Machine-learning estimates (not simulated directly):

ML-r2SCAN+U+rVV10 run on Y2Cu2O5 in Cmcm, (010) surface finished: valence band maximum below the vacuum level = 6.2 eV
ML-DFT-r2SCAN run on C34H28N6O2 in P-1, (10-1) surface finished: valence band maximum below the vacuum level = 5.1 eV
ML-DFT-r2SCAN run on PdInTaO₆ in P4₂nm, (110) face finished: valence band maximum below the vacuum level = 7.1 eV
ML-r2SCAN+rVV10 run on neodymium monosilicate in C2/c, (100) face (remark: 4f levels left out) finished: valence band maximum below the vacuum level = 5.6 eV
ML-DFT-r2SCAN run on Sn4Zr3TiO12 in P21, (001) surface finished: valence band maximum below the vacuum level = 5.5 eV
ML-DFT-r2SCAN run on LaFe₇O₁₂ in Im-3, (211) face finished: valence band maximum below the vacuum level = 5.4 eV
ML-r2SCAN+U run on TlSiNi₄BiMo₄O₂₁ in P-1, (-111) face finished: valence band maximum below the vacuum level = 7.1 eV
ML-DFT-r2SCAN run on CaTiTeO₆ in Pna2₁, (210) face finished: valence band maximum below the vacuum level = 6.8 eV
ML-r2SCAN+rVV10 run on K2GdScO4 in P2/m, (111) surface finished: valence band maximum below the vacuum level = 3.8 eV
ML-DFT-r2SCAN run on MnCl2 in P42/mnm, (110) surface finished: valence band maximum below the vacuum level = 6.7 eV
ML-DFT-r2SCAN run on CdSn₁₂Te₁₀S₃ in R3, (01-12) face finished: valence band maximum below the vacuum level = 4.6 eV
ML-r2SCAN+rVV10 run on Mg₂CdBe₂Se₅ in Cmc2₁, (010) face finished: valence band maximum below the vacuum level = 6.3 eV
ML-r2SCAN+rVV10 run on BaPb₂S₃ in Immm, (010) face finished: valence band maximum below the vacuum level = 4.5 eV
ML-DFT-r2SCAN run on Sr3Mg8V(AsO4)8 in P-3, (02-21) surface finished: valence band maximum below the vacuum level = 3.9 eV
ML-DFT-r2SCAN run on cesium hexafluorogermanate in P-3m1, (0001) face finished: valence band maximum below the vacuum level = 8.1 eV
ML-r2SCAN+rVV10 run on BMg₂O₂(PO₄) in Cmcm, (011) face finished: valence band maximum below the vacuum level = 7.0 eV